- H2O2Sr (Cc): ML-r2SCAN+rVV10 and r2SCAN total infrared intensity 2256 km/mol
- Co18LaNb15Sr2 (F-43m): ML-r2SCAN interband ε2 (1.5 eV) 33.3